# Estimates from a network trained on simulations for known or invented materials (not simulated directly)

At the ML-r2SCAN+U+rVV10 level, In2Fe3Se3OF15 in P-1 shows a splitting between the top valence band and the next same-spin band of 0.193 eV. At the ML-r2SCAN+U level, Ca4Re9O17 in P1 shows a splitting between the top valence band and the next same-spin band of 0.040 eV. At the ML-r2SCAN+U level, Cu11MgCd4O16 in I-42m shows a splitting between the top valence band and the next same-spin band of 0.039 eV. According to ML-r2SCAN+U, Mg2V6Te3H3O20 in P21 has a splitting between the top valence band and the next same-spin band of 0.006 eV. At the ML-r2SCAN+U level, Na2PdMnO4 in P2/m shows a splitting between the top valence band and the next same-spin band of 0.603 eV. At the ML-r2SCAN+U level, Rb7EuSc6O2(PO4)8 in P-1 shows a splitting between the top valence band and the next same-spin band of 0.007 eV. According to ML-r2SCAN+U+rVV10, YFe2As2F17 in P-1 has a splitting between the top valence band and the next same-spin band of 0.735 eV. At the ML-r2SCAN+U level, NiGeTeO6 in P42nm shows a splitting between the top valence band and the next same-spin band of 0.001 eV. According to ML-r2SCAN+U, SrLuCo4O7 in Cc has a splitting between the top valence band and the next same-spin band of 0.008 eV. At the ML-r2SCAN+U level, Li3Co4O8 in P-1 shows a splitting between the top valence band and the next same-spin band of 0.059 eV. According to ML-r2SCAN+U+rVV10, NaMnVCl6 in P-31c has a splitting between the top valence band and the next same-spin band of 0.002 eV. At the ML-r2SCAN+rVV10 level, K10Ca5Pu2Th3Te20 in Pmn21 shows a splitting between the top valence band and the next same-spin band of 0.011 eV.